Neural-network predictions for possibly hypothetical materials (not simulated directly):

[ML-DFT-r2SCAN] tetragonal Zr₆Si₂Pt₁₃WAu₃(2 1 1) surface (space group P4/mbm, No. 127): work function = 4.55 eV